CsY10C4I18 [P-1] by ML-hybrid DFT (HSE06) => estimated band gap 0.43 eV
Ra<sub>3</sub>TiO<sub>5</sub> [P4/ncc, tetragonal] by ML-DD-r2SCANH with spin-orbit coupling => estimated band gap 5.10 eV
BaYCuO3 [I-4] by ML-hybrid DFT (HSE06) => estimated band gap 3.64 eV
Rb2HgGeO4 [I-4] by ML-hybrid DFT (HSE06) => estimated band gap 2.97 eV
In<sub>5</sub>Bi<sub>4</sub>PtO<sub>5</sub> [Imm2, orthorhombic] by ML-hybrid DFT (HSE06) => estimated band gap 0.00 eV
C<sub>2</sub>H<sub>8</sub>NO<sub>2</sub>As [P2<sub>1</sub>/c, monoclinic] by ML-hybrid DFT (HSE06) => estimated band gap 5.95 eV
SnPdO3F2 [P31m] by ML-hybrid DFT (HSE06) => estimated band gap 2.80 eV
Cs2V3US6 [#69] by ML-hybrid DFT (HSE06) => estimated band gap 1.03 eV
AcLa<sub>2</sub>Tl<sub>3</sub>WS<sub>9</sub> [P-1, triclinic] by ML-hybrid DFT (HSE06) => estimated band gap 2.01 eV
Ba<sub>6</sub>SrTh(ScO<sub>3</sub>)<sub>6</sub> [R-3, rhombohedral] by ML-PBE0 => estimated band gap 5.89 eV
K<sub>2</sub>CrO<sub>2</sub>S [Cmcm, orthorhombic] by ML-hybrid DFT (HSE06) => estimated band gap 2.52 eV
RbZn<sub>2</sub>VMoO<sub>8</sub> [P-1, triclinic] by ML-hybrid DFT (HSE06) => estimated band gap 4.74 eV
Sr3Cu2Zn2As4 [P-3m1] by ML-hybrid DFT (HSE06) => estimated band gap 0.49 eV
Ga<sub>3</sub>Bi<sub>2</sub>H<sub>3</sub>O<sub>9</sub> [P-1, triclinic] by ML-GW (G₀W₀@r2SCAN) => estimated band gap 5.03 eV
K<sub>3</sub>CaCr<sub>2</sub>O<sub>8</sub>H [C2/m, monoclinic] by ML-hybrid DFT (HSE06) => estimated band gap 3.40 eV
CuC<sub>3</sub>N<sub>4</sub>H<sub>5</sub>S [P2<sub>1</sub>/c, monoclinic] by ML-hybrid DFT (HSE06) => estimated band gap 4.02 eV
KSi2As3 [Cmc21] by ML-DD-RSH-CAM with spin-orbit coupling => estimated band gap 1.57 eV
MgTi<sub>2</sub>O<sub>5</sub> (magnesium dititanate) [C2/c, monoclinic] by ML-HSE06+D3 => estimated band gap 4.40 eV
Nd2O2(SeO4) [C2/c] by ML-hybrid DFT (HSE06) (remark: 4f levels left out) => estimated band gap 5.17 eV
EuHg<sub>2</sub>W<sub>19</sub>S<sub>39</sub> [Cm, monoclinic] by ML-GW (G₀W₀@r2SCAN) => estimated band gap 0.53 eV
K<sub>2</sub>Li(NH<sub>2</sub>)<sub>3</sub> [P4<sub>2</sub>/m, tetragonal] by ML-hybrid DFT (HSE06) => estimated band gap 3.83 eV
Ba<sub>9</sub>Ti<sub>3</sub>Mn<sub>9</sub>N<sub>3</sub>F<sub>8</sub> [I4/mmm, tetragonal] by ML-hybrid DFT (HSE06) => estimated band gap 0.00 eV
TlIn<sub>2</sub>AcBr<sub>6</sub> [R3, rhombohedral] by ML-hybrid DFT (HSE06) => estimated band gap 3.69 eV
CaGd<sub>2</sub>Al<sub>4</sub>SiO<sub>12</sub> [I4<sub>1</sub>/acd, tetragonal] by ML-hybrid DFT (HSE06) => estimated band gap 6.01 eV